Estimates for ideal, clean interfaces

Cs₂S (100) on top of Cu₂ZnSnS₄ (100) by ML-r²SCAN+rVV10 → work of separation 0.6 J/m²
CdP₂ (010) on top of Cd₂GeAs₄ (001) by ML-r²SCAN+rVV10 → work of separation 0.4 J/m²